According to ML-r²SCAN, the (210) surface of ScRh3C (Pm-3m) has an E_surf of 2.15 J m⁻².